Calculated results with some random noise added

{"compound": "α-quartz SiO₂", "space_group": "P3₂21, No. 154", "system": "N-S pair (N_O–S_O)", "method": "approximate HSE06", "E_bind (> 0 is attractive) for neutral defects [eV]": 0.27}
{"compound": "HfSiO₄", "space_group": "I4₁/amd, No. 141", "system": "Al-P pair (Al_Si–P_Si)", "method": "approximate HSE06", "E_bind (> 0 is attractive) for neutral defects [eV]": 6.19}
{"compound": "β-Si₃N₄", "system": "P-Si pair (P_Si–Si_N)", "method": "approximate HSE06", "remark": "P_Si–Si_N(0) can rearrange into a lower defect; P_Si–Si_N can rearrange into a lower defect", "E_bind (> 0 is attractive) for (P_Si–Si_N)⁰ formed from P_Si⁺ + Si_N⁻ [eV]": 2.86}
{"compound": "4H-SiC", "space_group": "P63mc", "system": "Al on Si's site next to vanadium (V, which isn't a vacancy) on Si's site", "method": "approximate HSE06", "E_bind (> 0 is attractive) for (Al_Si–vanadium_Si)⁻ formed from Al_Si⁻ + vanadium_Si⁰ [eV]": -0.3}
{"compound": "HfZrO₄", "space_group": "Pc, No. 7", "system": "Al-F pair (Al_Hf–F_O), alloy with ordered site occupancy", "method": "approximate HSE06", "E_bind (> 0 is attractive) for (Al_Hf–F_O)²⁻ formed from Al_Hf⁻ + F_O⁻ [eV]": 0.17}
{"compound": "ferroelectric orthorhombic HfO₂", "system": "Al-Sr pair (Al_Hf–Sr_Hf)", "method": "approximate HSE06", "E_bind (> 0 is attractive) for (Al_Hf–Sr_Hf)³⁻ formed from Al_Hf⁻ + Sr_Hf²⁻ [eV]": -0.3}
{"compound": "CuAu-I ordered InGaAs₂", "space_group": "P-4m2, No. 115", "system": "Si-Zn pair (Si_In–Zn_Ga), alloy with ordered site occupancy", "method": "approximate HSE06", "E_bind (> 0 is attractive) for neutral defects [eV]": 1.11}
{"compound": "cubic Y₂O₃", "space_group": "Ia-3, No. 206", "system": "Zr-Zr pair (Zr_Y–Zr_Y)", "method": "approximate HSE06", "E_bind (> 0 is attractive) for neutral defects [eV]": 0.26}
{"compound": "2H-WSe2", "space_group": "P63/mmc", "system": "Cl on Se's site next to interstitial H", "method": "approximate HSE06", "E_bind (> 0 is attractive) for (Cl_Se–Hᵢ)⁰ formed from Cl_Se⁰ + Hᵢ⁰ [eV]": 0.83}
{"compound": "2H-AlN", "system": "Ga-Y pair (Ga_Al–Y_Al)", "method": "approximate HSE06", "E_bind (> 0 is attractive) for E_F = E_v + E_g/2 [eV]": -0.05}
{"compound": "α-quartz GeO₂", "space_group": "P3₁21, No. 152", "system": "Si-H pair (Si_Ge–Hᵢ)", "method": "approximate HSE06", "E_bind (> 0 is attractive) for (Si_Ge–Hᵢ)⁺ formed from Si_Ge⁰ + Hᵢ⁺ [eV]": 0.31}
{"compound": "diamond cubic Si", "system": "F-F pair (Fᵢ–Fᵢ)", "method": "approximate HSE06", "E_bind (> 0 is attractive) for neutral defects [eV]": 2.01}
{"compound": "InGaZnO₄", "space_group": "P2/m, No. 10", "system": "W-H pair (W_In–Hᵢ), alloy with ordered site occupancy", "method": "approximate HSE06", "E_bind (> 0 is attractive) for n-type limit, E_F = E_c [eV]": -0.23}
{"compound": "wurtzite GaN", "space_group": "P63mc", "system": "Cd on Ga's site next to Ge on Ga's site", "method": "approximate HSE06", "E_bind (> 0 is attractive) for neutral defects [eV]": 2.74}
{"compound": "monoclinic ZrO₂", "space_group": "P2₁/c, No. 14", "system": "oxygen–zirconium divacancy (V_O–V_Zr)", "method": "approximate HSE06", "remark": "v_Zr can rearrange into a lower defect", "E_bind (> 0 is attractive) for n-type limit, E_F = E_c [eV]": 0.39}
{"compound": "anatase (TiO₂)", "system": "N-vacancy pair (N_O–V_O)", "method": "approximate HSE06", "remark": "N_O–v_O(+1) is lower with its parts further apart; a level of N_O–v_O may be missing", "E_bind (> 0 is attractive) for (N_O–V_O)⁺ formed from N_O⁻ + V_O²⁺ [eV]": 0.38}